Estimated by a model fitted to DFT

Crystal, Space group, System, Functional, Remark, Result
wurtzite GaN, P63mc, one Ca atom in place of a host Ga atom with one Cl atom in an interstitial position as its nearest neighbour, ML-predicted HSE06, shallow levels aren't counted, ε(-1/-2) referenced to the valence band edge 2.95 eV
cubic Y2O3, Ia-3, Sc on Y's site next to Si on Y's site, ML-predicted HSE06, -, reaction energy gain for Sc_Y(-1) + Si_Y(-2) → Sc_Y–Si_Y(-3) 0.15 eV
monoclinic ZrO2, P21/c, one As atom in place of a host O atom directly beside Ti at a site normally held by Zr, estimated HSE06, shallow levels aren't counted, +5/+3 thermodynamic level (from VBM) 1.76 eV
germanium, -, nearest-neighbor pair of a V_Ge vacancy and Re replacing a Ge atom, ML-HSE06, -, fixed-charge binding energy (q = 0) 2.58 eV
SnO, P4/nmm, "interstitially diffusing Mn [+2], tetragonal", ML-HSE06, -, migration barrier 0.54 eV
"crystalline InGaZnO4, with Ga and Zn ordered in rows", -, nearest-neighbor pair of an indium atom at an interstitial site and niobium at a zinc site, surrogate HSE06, -, binding energy (positive if they attract) (Nb_Zn(+2) + In_i(+1) → Nb_Zn–In_i(+3)) -0.41 eV
monoclinic HfO2, P21/c, cadmium at a hafnium site paired with a copper atom at an interstitial site, estimated HSE06, shallow levels aren't counted, depth of the -1/-3 level below the CBM 0.44 eV
β-Ga2O3, -, interstitial Cu atom adjacent to the P-on-O substitution, estimated HSE06, -, "complex binding energy, P_O(+3) + Cu_i(+1) → P_O–Cu_i(+4) -0.32 eV"